Surrogate-model predictions

* bixbyite In2O3, Se on O's site next to Sn on In's site: estimated HSE06 complex binding energy, Se_O(+2) + Sn_In(+1) → Se_O–Sn_In(+3) -0.85 eV
* zinc-blende SiGe, complex of substitutional Ru on the Ge site and the Ga-on-Si substitution at nearest-neighbour separation, an ordered alloy: ML-predicted HSE06 (remark: shallow levels aren't counted) position of the +1/0 level above the VBM 0.71 eV
* 4H-SiC, Mo on C's site next to Pt on Si's site: ML-HSE06 binding energy, neutral complex from neutral partners 3.08 eV
* monoclinic HfO2, nearest-neighbor pair of Te in place of one O atom and Al at a Hf site: ML-HSE06 (remark: shallow levels aren't counted) transition level above valence band (+3/+1) 1.86 eV
* germanium, Ge-site Nb with an adjacent Ge vacancy, q = 0: ML-r2SCAN migration barrier 1.57 eV
* zircon-type ZrSiO4, Ca occupying one Zr site directly beside Sr occupying one Si site: estimated HSE06 (remark: shallow levels aren't counted) transition level above valence band (-3/-4) 3.23 eV
* corundum (Al2O3), Ge on Al's site next to Li on Al's site: surrogate HSE06 stabilization energy of the pair in Ge_Al(-1) + Li_Al(-2) → Ge_Al–Li_Al(-3) -0.65 eV
* HfSiO4 [I41/amd], nearest-neighbor pair of Ga substituting for Hf and a B atom occupying a Si site: ML-HSE06 binding energy in the neutral charge state 1.17 eV